Approximate values from a learned model for real and hypothetical materials (not first-principles results):

We ran ML-r²SCAN+rVV10 with HSE06 band edges on Fm-3m CsF(100) on P63/mmc BaAgP(10-10) and found that its valence offset (film less substrate) is -5.23 eV. When a neutral fluorine vacancy (V_{F}) in F2 H1 O1 P1 (No. 61) (F-rich growth conditions) is calculated with ML-r²SCAN+rVV10, the defect formation energy is 5.23 eV. We ran ML-r²SCAN+rVV10 on F27H24NiN2 (P1) and found that its mean electron mass is 36 m_e. When the YOF (0001) (rhombohedral oxyfluoride structure)–Cd (0001) interface is calculated with ML-r²SCAN+rVV10 with HSE06 band edges, the electron barrier is 2.70 eV. When Mo1 N4 Zn3 (No. 121) is calculated with ML-r2SCAN meta-GGA, the static permittivity is 14.0. When the Al-terminated LiAlO2 (101) (γ-LiAlO2 structure)–Pd (001) interface is calculated with ML-r²SCAN+rVV10 (remark: this method failed a lab check), the work of separation is 1.48 J/m². When Ta2Co on top of 4H-SiC (0001) is calculated with ML-r²SCAN with HSE06 band edges (remark: this method failed a lab check), the electron barrier is 1.18 eV. We ran ML-r2SCAN meta-GGA on Ba4 Cu6 Ni1 O15 Y2 (No. 65) and found that its bulk modulus is 126 GPa. We ran an ML model of a learned potential on amorphous La46Si37Mg17 oxide and found that its density is 4.64 g/cm³. When amorphous gallium-silicon-tellurium-selenium (30 at.% Ga, 8 at.% Si, 52 at.% Te and 10 at.% Se) is calculated with ML-r²SCAN+rVV10 (remark: a learned potential made the glass), the formation energy is -0.25 eV/atom. We ran ML-r2SCAN meta-GGA on AlAu deposited on amorphous HfO2 (remark: a learned potential made the glass) and found that its unrelaxed work of separation is 2.03 J/m². We ran ML-r²SCAN+rVV10 with HSE06 band edges on BiOBr monolayer contacted by VTe2 (remark: this method failed a lab check) and found that its electron barrier is -0.01 eV.